Estimated by a model fitted to DFT

Y5Si3(0001) [P63/mcm] grown on SrCuAs(11-20) [P63/mmc]; ML-predicted r2SCAN+rVV10 (remark: this method failed a lab check: work of separation); work of separation W_sep: 1.81 J m-2
Tl(10-11) [P63/mmc] grown on NbGe2(10-10) [P6222]; ML-predicted r2SCAN+rVV10; work of separation W_sep: 1.44 J m-2
P63/mmc Ti3SiC2(0001) on Fddd TiSi2(001); ML-predicted r2SCAN+rVV10; work of separation W_sep: 4.18 J m-2
MoO3(100) [Pnma] grown on BaB2Se6(001) [Cmce]; ML-predicted r2SCAN+rVV10; work of separation W_sep: 0.31 J m-2
CuSe2(010) [Pnnm] grown on SmSF(001) [P4/nmm]; ML-predicted r2SCAN+rVV10 (remark: this method failed a lab check: work of separation); work of separation W_sep: 0.39 J m-2
TiSb2(112) [I4/mcm] grown on Mo2N(101) [I41/amd]; ML-predicted r2SCAN+rVV10; work of separation W_sep: 3.12 J m-2
Co2MnSn(110) [Fm-3m] grown on FeSi(110) [P213]; ML-predicted r2SCAN+rVV10 (remark: this method failed a lab check: work of separation); work of separation W_sep: 3.94 J m-2
Fm-3m CoSi2(111) on Fd-3m LaRu2(100); ML-predicted r2SCAN+rVV10; work of separation W_sep: 3.75 J m-2
TaNi2(001) [I4/mmm] grown on W(110) [Im-3m]; ML-predicted r2SCAN+rVV10; work of separation W_sep: 5.03 J m-2
Ta5Ge3(101) [I4/mcm] grown on RbO(011) [Immm]; ML-predicted r2SCAN+rVV10 (remark: this method failed a lab check: work of separation); work of separation W_sep: 0.83 J m-2
ZrH2(101) [I4/mmm] grown on CaSnO3(01-12) [R-3]; ML-predicted r2SCAN+rVV10 (remark: this method failed a lab check: work of separation); work of separation W_sep: 1.71 J m-2
Al(001) deposited on ZrC(001); ML-predicted r2SCAN+rVV10 (remark: this method has passed no lab check, and failed one on pairs that react); work of separation W_sep: 2.21 J m-2
LaCu2(0001) [P6/mmm] grown on ZnAl2O4(111) [Fd-3m]; ML-predicted r2SCAN+rVV10 (remark: this method failed a lab check: work of separation); work of separation W_sep: 3.01 J m-2
P-3m1 Sm2O2S(01-11) on Pna21 CdP2(100); ML-predicted r2SCAN+rVV10; work of separation W_sep: 0.51 J m-2
P4/mmm SrNb4O6(001) on P63/mmc C(0001); ML-predicted r2SCAN+rVV10; work of separation W_sep: 0.91 J m-2
Pt(100) [Fm-3m] grown on Cu2CdSiTe4(001) [I-42m]; ML-predicted r2SCAN+rVV10 (remark: this method failed a lab check: work of separation); work of separation W_sep: 2.3 J m-2